Calculated results with some random noise added

Within approximate HSE06, a pair made of a substitutional Be impurity at the Si site and a substitutional P impurity at the C site in 4H-SiC (space group P63mc) is found to have a binding energy (positive if they attract) (Be_Si(-1) + P_C(+1) → Be_Si–P_C(0)) of 1.14 eV.